Formula	Symmetry	Functional	Minimum unscreened plasma frequency [eV]
Sr2CoIr6B	R-3m	ML-r2SCAN meta-GGA	2.00